Compound & Space group & System & Functional & Remark & Result \\
\hline
Ti (0001) grown on hexagonal MoS$_2$ (0001) & - & - & ML-r2SCAN+rVV10 & this method failed a lab check & work of separation 2.35 J/m² \\
CuPd (110) on CoSi (110) & - & - & ML-r2SCAN+rVV10 & this method failed a lab check & work of separation 3.44 J/m² \\
BZr2U2N5 & I4/mmm & (110) surface & ML-r2SCAN meta-GGA & - & work function 2.38 eV \\
YZn$_2$ & Imma & - & ML-r2SCAN meta-GGA & - & mean linear thermal expansion at 300 K 15.5 ppm/K \\
MnLa2RhO6 & P21/c & - & ML-PBEsol+U & without LO-TO splitting & highest zone-center phonon 600 cm⁻¹ \\
In$_{0.1875}$Ga$_{0.8125}$As$_{0.5625}$P$_{0.4375}$/Hg$_{0.5}$Zn$_{0.5}$S$_{0.6875}$Se$_{0.3125}$, coherently strained to (110)-oriented In$_{0.375}$Ga$_{0.625}$P & - & - & ML-HSE06 with spin–orbit coupling & this method failed a lab check & hole barrier from the first layer into the second 0.57 eV \\
AlAs0.4375Sb0.5625/In0.3125Al0.4375Ga0.25As on InP(001) & - & - & ML-HSE06 with spin–orbit coupling & this method failed a lab check & electron barrier from the first layer into the second -0.43 eV \\
amorphous 61ZnO–22HfO$_2$–17GeO$_2$ (mol%) & - & - & ML-r2SCAN+rVV10 & a learned potential made the glass & formation energy -2.19 eV/atom \\
laurionite-type barium hydroxide iodide & - & Br on the O site, growth conditions most conducive to defect formation & ML-r2SCAN+rVV10 with HSE06 band edges & further charges may be stable & formation energy with Fermi level in mid gap 2.81 eV \\
Cr(110) on Mg-ended KMgF3(001) (cubic perovskite structure) & - & - & ML-r2SCAN+rVV10 & this method failed a lab check & work of separation 0.59 J/m² \\
β-(Al$_x$Ga$_{1-x}$)$_2$O$_3$ (x = 0.25)/β-(Al$_x$Ga$_{1-x}$)$_2$O$_3$ (x = 0.625), coherently strained to ($\bar{2}$01)-oriented β-Al$_{0.5}$Ga$_{1.5}$O$_3$ & - & - & an ML model of a dielectric-dependent hybrid with spin–orbit coupling & this method failed a lab check & hole barrier from the first layer into the second 0.26 eV \\
Ag$_2$ZnIn$_2$S$_5$ & Cm & H at an interstitial site & an ML model of the study of a defect (r2SCAN, against HSE06's band edges) & further charges may be stable & defect's formation energy in mid-gap, under the growth that favours it 0.98 eV \\
LaInO$_3$ (110) grown on GaAsO$_4$ (0001) & - & - & ML-r2SCAN+rVV10 with HSE06 band edges & - & valence offset (film less substrate) 1.70 eV \\
In0.3125Ga0.6875As0.0625Sb0.9375/In0.5625Al0.4375Sb on In0.875Al0.125As(001) & - & - & ML-HSE06 with spin–orbit coupling & this method failed a lab check & electron barrier from the first layer into the second 0.39 eV \\
Pb2SBr2 & R-3m & - & ML-r2SCAN+rVV10 & - & electron effective mass 0.33 electron masses \\
amorphous 75.1SiO$_2$–10.5Al$_2$O$_3$–14.4TiO$_2$ (mol%) & - & - & ML-r2SCAN meta-GGA & a learned potential made the glass & static dielectric constant 5.18 \\
W$_2$C (010) grown on cubic C (100) & - & - & ML-r2SCAN+rVV10 & this method failed a lab check & work of separation 5.62 J/m² \\
Ca$_2$LaNbO$_6$(21$\bar{2}$) surface & Pc & from the bulk band edges & ML-r2SCAN meta-GGA & - & ionization energy 6.15 eV \\
P4/nmm ThOTe(001) on P-3m1 Ba3MgNb2O9(0001) & - & - & ML-r2SCAN+rVV10 & this method failed a lab check & work of separation 0.42 J/m² \\
Nb$_2$P$_5$W$_4$O$_{29}$ & C2 & temperature: 300 & ML-r2SCAN+rVV10 & - & mean lattice thermal conductivity with one isotope of each element at 300 K by the Boltzmann equation in r2SCAN 1.70 W/(m K) \\
Ca$_2$RhPd$_3$Ge$_4$ & P$\bar{4}$m2 & - & ML-r2SCAN meta-GGA & - & estimated band gap 0.00 eV \\
SrBi2O6 & Fddd & (011) surface, from the bulk band edges & ML-r2SCAN meta-GGA & - & ionization energy 7.46 eV \\
a-Al$_{0.66}$Si$_{0.34}$O$_{1.017}$N$_{0.436}$ & - & - & ML-r2SCAN meta-GGA & a learned potential made the glass & estimated gap with tail states 3.37 eV \\
I4mm Pb2ZrTiO6(100) [perovskite (110)] on R-3 Ba2BiSbO6(11-20) & - & - & ML-r2SCAN+rVV10 & this method failed a lab check & work of separation 2.11 J/m² \\